# ML estimates for known or invented materials

1. strontium orthosilicate (P2₁/c), O-site F (F(O)), under the most favorable growth conditions for the defect: ML-r2SCAN with HSE06 band edges (remark: further charges may be stable) E_f(q = +1, EF = E_VBM) -2.83 eV
2. GeO2 (P42/mnm), interstitial H, in the growth that favours it most: ML-r2SCAN with HSE06 band edges (remark: further charges may be stable) E_f(q = +1, EF = E_VBM) -1.41 eV
3. SrYF₅ (C2/c), F-site As (As(F)), under the most favorable growth conditions for the defect: ML-r2SCAN with HSE06 band edges (remark: further charges may be stable) E_f(q = +1, EF = E_VBM) -0.59 eV
4. ordered GeSe₀.₅S₀.₅ (Pmc2₁), Se-site La (La(Se)), under the most favorable growth conditions for the defect: ML-r2SCAN+rVV10 with HSE06 band edges (remark: further charges may be stable) E_f(q = +1, EF = E_VBM) 2.55 eV